Within ML-r2SCAN, Zr3Ta3Ga2Si4Ru6 (P1) is found to have a predicted bandgap energy of 0.00 eV. Within ML-r2SCAN, amorphous In61Se24Zn15 oxide (remark: a learned potential made the glass) is found to have a DC dielectric constant of 14.3.